Surrogate-model predictions

estimated hybrid DFT (HSE06) predicts that the B_La–Li_La complex in A-lanthanum sesquioxide has an E_b (isolated defects minus complex) for Fermi energy at the conduction band edge of -0.21 eV.